Estimated by a model fitted to DFT

crystal  method  remark  work of separation [J/m²]
P63/mmc Ti2GaN(0001) on Pm-3m TbHg(110)  ML-r2SCAN+rVV10  -  3.23
P6/mmm HfB2(10-11) on Fd-3m MgCu2(111)  ML-r2SCAN+rVV10  -  3.3
YCu5(0001)/LaMg(111) interface  ML-r2SCAN+rVV10  -  2.54
Fe(110)/ilmenite-type CaSnO3(01-12) interface  ML-r2SCAN+rVV10  this method failed a lab check: work of separation  1.83
TmMg(100)/Gd2Ti2O7(100) interface  ML-r2SCAN+rVV10  this method failed a lab check: work of separation  2.53
TaNi3(100)/MgGeN2(100) interface  ML-r2SCAN+rVV10  this method failed a lab check: work of separation  3.1
Im-3m W(110) on Pnma PdGe(101)  ML-r2SCAN+rVV10  -  3.73
Ta2B(101)/MnAl(001) interface  ML-r2SCAN+rVV10  -  4.58
ScB2(10-11)/ZrB12(111) interface  ML-r2SCAN+rVV10  -  4.28
Cmcm KCuO2(010) on P-3m1 SrZn2As2(10-11)  ML-r2SCAN+rVV10  -  0.3
R-3m KDyS2(0001) on R-3m RbLuS2(0001)  ML-r2SCAN+rVV10  -  1.26
Pm-3n Mo3Si(100) on Fddd Sc2Te3(001)  ML-r2SCAN+rVV10  this method failed a lab check: work of separation  1.67
TbMg(110)/SnS(100) interface  ML-r2SCAN+rVV10  this method failed a lab check: work of separation  1.57
Ba2ZnO3(001)/ilmenite-type CaSnO3(01-12) interface  ML-r2SCAN+rVV10  -  1.37
PtGe(011)/Ga2S3(010) interface  ML-r2SCAN+rVV10  this method failed a lab check: work of separation  0.63
SrSnO3(001)/YPtSb(110) interface  ML-r2SCAN+rVV10  -  2.01